{"formula": "ScInS3", "sg": "Cmc21", "case": "P on S's site", "xc": "ML-r²SCAN+rVV10 with HSE06 band edges", "remark": "further charges may be stable", "transition level above valence band (0/-1) [eV]": 0.79}
{"formula": "silver tantalum sulfide Ag7TaS6", "sg": "Pc, #7", "case": "nickel substituting for tantalum", "xc": "ML-r²SCAN with HSE06 band edges", "remark": "further charges may be stable", "transition level above valence band (0/-1) [eV]": 0.63}
{"formula": "Cl4Np2O5", "sg": "P-1, #2", "case": "phosphorus substituting for oxygen", "xc": "ML-r²SCAN with HSE06 band edges", "remark": "further charges may be stable", "transition level above valence band (0/-1) [eV]": 1.80}
{"formula": "Li4MgO3", "sg": "R-3m", "case": "Al on Li's site", "xc": "ML-r²SCAN with HSE06 band edges", "remark": "further charges may be stable", "transition level above valence band (0/-1) [eV]": 6.38}
{"formula": "aluminum tantalate (AlTaO4)", "sg": "C2/m, #12", "case": "iron substituting for aluminum", "xc": "ML-HSE06 hybrid DFT", "remark": "further charges may be stable", "transition level above valence band (0/-1) [eV]": 3.79}
{"formula": "CrP3Se6", "sg": "P21/m, #11", "case": "bismuth substituting for selenium", "xc": "ML-HSE06 hybrid DFT", "remark": "further charges may be stable", "transition level above valence band (0/-1) [eV]": 0.41}
{"formula": "GeO2", "sg": "P42/mnm", "case": "Al on Ge's site", "xc": "ML-PBE0", "remark": "further charges may be stable", "transition level above valence band (0/-1) [eV]": 0.69}
{"formula": "thallium niobate (TlNbO3)", "sg": "Fd-3m, #227", "case": "chlorine substituting for oxygen", "xc": "ML-DD-RSH-CAM", "remark": "further charges may be stable", "transition level above valence band (0/-1) [eV]": 1.92}